Estimates, from a fitted model

# ML-estimated fundamental gap [eV]; ML-estimated highest zone-centre phonon frequency [THz]; ML-estimated melting point [K]; ML-estimated heat conductivity [W/(m K)]
Pt$_{0.8}$Pd$_{0.2}$S$_2$ | 0.76, 11, 1200, 43.5
Ge0.6Pb0.4Se | 0.8, 6.5, 890, 0.66
Ga$_2$S$_2$Te (P$\bar{3}$m1, No. 164) | 2.5, 11, 1300, 2.52
Ti(SO$_4$)$_2$ | 3.4, 40, 840, 3.03
LiGaB$_{14}$ | 1.9, 33, 2000, 19.9
Nd$_{0.04}$La$_{1.96}$Sn$_2$O$_7$ | 4.3, 21, 2200, 3.81
NaNb$_{0.5}$Ta$_{0.5}$O$_3$ | 3.6, 27, 1800, 2.55
AsPYO$_4$Cl | 4.0, 31, 1100, 2.40
Cd$_2$InScSe$_5$ (Cmc2$_1$, No. 36) | 1.9, 8.2, 1200, 1.04
FeSbTe$_3$ (P$\bar{1}$, No. 2) | 0.28, 6.7, 890, 1.30
CsNi$_{1.8}$Ag$_{0.2}$Se$_2$ | 0.76, 8.2, 1200, 1.74
Ba0.97Mn0.03CuSeF | 2.8, 8.3, 1400, 1.45
P$_{0.97}$Ta$_{0.03}$PbSe$_3$ | 1.8, 15, 1000, 0.75
Sn2.2Pb0.8N4 (Fd-3m) | 1.2, 22, 1400, 14.3
Ga$_2$Se$_{1.6}$Te$_{1.4}$ | 1.6, 8.3, 1200, 1.80
Mg$_2$AgInTe$_4$ (I$\bar{4}$2m, No. 121) | 1.7, 7.7, 1100, 1.43